Pb(001) on Sc2Si2O7(111) (thortveitite structure) / ML-r2SCAN+rVV10 with HSE06 band edges / Schottky barrier height for electrons: 2.07 eV
Ca-terminated calcium stannate (010)/iridium(111) interface / ML-r2SCAN+rVV10 with HSE06 band edges / Schottky barrier height for electrons: 1.00 eV
sodium tantalate (010)/silver(001) interface / ML-r2SCAN+rVV10 with HSE06 band edges / Schottky barrier height for electrons: 0.59 eV
calcium tungstate (112)/ruthenium aluminide (110) interface / ML-r2SCAN+rVV10 with HSE06 band edges / Schottky barrier height for electrons: 1.36 eV
yttrium tantalate (010)/copper(001) interface / ML-r2SCAN+rVV10 with HSE06 band edges / Schottky barrier height for electrons: 1.03 eV
scandium disilicate (111)/nickel(001) interface / ML-r2SCAN+rVV10 with HSE06 band edges / Schottky barrier height for electrons: 2.20 eV
Sb(0001) on BaWO4(001) (scheelite structure) / ML-r2SCAN+rVV10 with HSE06 band edges / Schottky barrier height for electrons: 2.57 eV
barium fluoride (111)/molybdenum(110) interface / ML-r2SCAN+rVV10 with HSE06 band edges / Schottky barrier height for electrons: 2.72 eV
brookite-structured titanium dioxide (001)/cobalt(0001) interface / ML-r2SCAN+rVV10 with HSE06 band edges / Schottky barrier height for electrons: 0.63 eV
yttrium orthoaluminate (100)/tungsten(110) interface / ML-r2SCAN+rVV10 with HSE06 band edges / Schottky barrier height for electrons: 2.98 eV
calcium tungstate (001)/cobalt(0001) interface / ML-r2SCAN+rVV10 with HSE06 band edges / Schottky barrier height for electrons: 1.36 eV
zinc blende-structured silicon carbide (110)/titanium aluminide (101) interface / ML-r2SCAN+rVV10 with HSE06 band edges / Schottky barrier height for electrons: 0.47 eV
Co(0001) on BaSO4(001) (baryte structure) / ML-r2SCAN+rVV10 with HSE06 band edges / Schottky barrier height for electrons: 4.04 eV
potassium tantalate (110)/rhenium(0001) interface / ML-r2SCAN+rVV10 with HSE06 band edges / Schottky barrier height for electrons: -0.20 eV
lanthanum aluminate (10−10)/iridium(111) interface / ML-r2SCAN+rVV10 with HSE06 band edges / Schottky barrier height for electrons: 2.57 eV
magnesium fluoride (101)/palladium(001) interface / ML-r2SCAN+rVV10 with HSE06 band edges / Schottky barrier height for electrons: 3.79 eV
vanadium pentoxide (001)/rhodium(001) interface / ML-r2SCAN+rVV10 with HSE06 band edges / Schottky barrier height for electrons: 0.49 eV
corundum-structured indium oxide (0001)/potassium(110) interface / ML-r2SCAN+rVV10 with HSE06 band edges / Schottky barrier height for electrons: -0.74 eV
Ru(0001) on MgCO3(10−14) (calcite structure) / ML-r2SCAN+rVV10 with HSE06 band edges / Schottky barrier height for electrons: 2.67 eV
Bi(0001) on ZrO2(111) (baddeleyite structure) / ML-r2SCAN+rVV10 with HSE06 band edges / Schottky barrier height for electrons: 1.42 eV
ceria(110)/zinc(0001) interface / ML-r2SCAN+rVV10 with HSE06 band edges / Schottky barrier height for electrons: 0.90 eV
Na(110) on Mg2SiO4(100) (olivine structure) / ML-r2SCAN+rVV10 with HSE06 band edges / Schottky barrier height for electrons: 1.93 eV
In(101) on Ta3N5(011) (pseudobrookite structure) / ML-r2SCAN+rVV10 with HSE06 band edges / Schottky barrier height for electrons: -0.02 eV
yttrium phosphate (100)/aluminum(111) interface / ML-r2SCAN+rVV10 with HSE06 band edges / Schottky barrier height for electrons: 2.91 eV